Estimated by a model fitted to DFT

monoclinic ZrO2 (P21/c), single N interstitial adjacent to a single Zr vacancy by surrogate HSE06 (remark: shallow levels aren't counted) -> -3/-5 level below the conduction band minimum 1.24 eV